Predictions of a model fitted to DFT (not first-principles results).

A (001)-oriented surface of Ag2Nb3Ga7O2 (silver niobium gallium oxide) (space group Pmma) was studied in ML-RPBE, where its energy of adsorption of CO (GGA-RPBE) equals -0.31 eV.
Within ML-r2SCAN+rVV10, hexagonal Nb3Se4(10-10) with a cubic Yb(110) overlayer (remark: this method failed a lab check) is found to have an ideal work of separation (W_sep) of 2.03 J m-2.
Within ML-r2SCAN meta-GGA, the Pt-Co-Ti compound Pt2CoTi6 (space group Pbca) is found to have an estimated bandgap energy of 0.00 eV.
Within ML-r2SCAN meta-GGA, ordered Ba1.5Sr1.5CeTh2N6 (space group I-4) is found to have an effective mass of electrons of 6.1 m0.
a-Te48S36Ge16 was studied in ML-r2SCAN with HSE06's shift (remark: a learned potential made the glass; this method failed a lab check), where its estimated band gap energy by the Tauc method equals 0.85 eV.
the SnTeS3 bilayer was studied in ML-r2SCAN+rVV10 (remark: this method failed a lab check), where its work of adhesion (Wad) equals 0.290 J m-2.
Within ML-r2SCAN meta-GGA, the Mg4SiPtO8(201) surface (space group Cc) is found to have a VBM depth below vacuum of 5.24 eV.
Within ML-r2SCAN+rVV10, Cs4LaAc3S8 (cesium lanthanum actinium sulfide) (space group R-3m) is found to have an effective mass of electrons of 0.59 m0.
amorphous InTaO4 on Ge was studied in ML-r2SCAN with hybrid band edges (remark: a learned potential made the glass; this method failed a lab check), where its electron injection barrier equals 1.07 eV.
Within ML-GW (G0W0@r2SCAN), InO(NO3) (space group P63/m) is found to have an estimated bandgap energy of 5.71 eV.
cubic K2PtCl6(100) grown on monoclinic BaTi2O5(10-1) was studied in ML-r2SCAN+rVV10 with HSE06 band edges, where its VBO (K2PtCl6 − BaTi2O5) equals -0.35 eV.
Within ML-HSE06 hybrid DFT, a Sr atom occupying an Ag lattice site in AgCd2InSe4 (silver cadmium indium selenide) (space group I-42m) (remark: further charges may be stable) is found to have a donor level (1+/0) above Ev of 1.19 eV.
A (0001)-oriented surface of Hf-Be-Al-Hg compound Hf4Be4AlHg3 (space group P-3m1) was studied in ML-DFT (PBEsol), where its surface energy per unit area equals 1.09 J m-2.
Al on Te's site in AlTe (space group P63/mmc) (in the growth that favours it most) was studied in ML-r2SCAN+rVV10 with HSE06 band edges (remark: further charges may be stable), where its formation energy with the Fermi level at midgap equals 2.32 eV.
Within ML-r2SCAN meta-GGA, the InCu2BSe4(210) surface (space group I-4) is found to have a surface energy per unit area of 0.39 J m-2.
a-ZrO2-WO3-La2O3 (molar ratio 50:43.6:6.4) was studied in ML-r2SCAN with HSE06's shift (remark: a learned potential made the glass; this method failed a lab check), where its estimated band gap energy by the Tauc method equals 4.28 eV.